Task: estimate the ML-r2SCAN with HSE06 band edges result for the point defect P_Al in AlMg₃P₃ (space group Pnma) (remark: further charges may be stable).
Answer: (0/-) acceptor level above the valence band 1.5 eV

Task: estimate the ML-DD-RSH-CAM result for the point defect Li_Mg in CaMg₃N₄Si (space group I4₁/a) (remark: further charges may be stable).
Answer: (0/-) acceptor level above the valence band 1.1 eV

Q: What does ML-r2SCAN+rVV10 with HSE06 band edges give for Ca on In's site in Ba4In2Te2Se5 (space group P4/mbm) (remark: further charges may be stable)?
A: The (0/-) acceptor level above the valence band is 0.5 eV.

Q: What does ML-DD-RSH-CAM give for the point defect N_O in Mo₂O₉SbY (space group C2/c) (remark: further charges may be stable)?
A: The (0/-) acceptor level above the valence band is 2.3 eV.

Task: estimate the ML-hybrid DFT (HSE06) result for interstitial N in Ba2VN3 (space group Cmce) (remark: further charges may be stable).
Answer: (0/-) acceptor level above the valence band 1.6 eV

Task: estimate the ML-r2SCAN with HSE06 band edges result for the point defect Cd_Se in Ba₂CdSe₃ (space group Pnma) (remark: further charges may be stable).
Answer: (0/-) acceptor level above the valence band 2.3 eV

Task: estimate the ML-hybrid DFT (HSE06) result for the point defect V_N in Ba₂Li₄MgN₆Si₂ (space group P2₁/m) (remark: further charges may be stable).
Answer: (0/-) acceptor level above the valence band 3.2 eV

Task: estimate the ML-hybrid DFT (HSE06) result for a vanadium atom occupying an arsenic lattice site in AsBiO₃ (space group P2₁/c) (remark: further charges may be stable).
Answer: (0/-) acceptor level above the valence band 2.9 eV